Estimates, from a fitted model

# ML-estimated E_g [eV]
Cs<sub>3</sub>Sb<sub>1.27</sub>Bi<sub>0.73</sub>Cl<sub>9</sub> (P321) 2.80
ZrSe<sub>1.92</sub>O<sub>0.08</sub> 1.12
Cd<sub>3</sub>PSe<sub>4</sub>I 2.33
As<sub>4</sub>GaS<sub>8</sub> 2.19
RbPb<sub>2</sub>Cl<sub>5</sub> 4.35
Ir<sub>0.4</sub>Mo<sub>0.6</sub>O<sub>2</sub> 0.94
LiSb 0.57
YMn₀.₉₉Cu₀.₀₁O₃ 1.35